Q: What does ML-GGA-PBEsol give for Sc$_{6}$HgCu$_{6}$SrO$_{14}$ (R$\bar{3}$)?
A: The modulus of rigidity (G) is 38.2 GPa.

Task: estimate the ML-r²SCAN result for Hf<sub>4</sub>ZnN<sub>3</sub> (P6<sub>3</sub>/mmc).
Answer: modulus of rigidity (G) 120 GPa

Q: What does ML-r²SCAN give for CoPdB (Fdd2)?
A: The modulus of rigidity (G) is 80 GPa.

Task: estimate the ML-r²SCAN result for BTa3N6 (C2).
Answer: modulus of rigidity (G) 90 GPa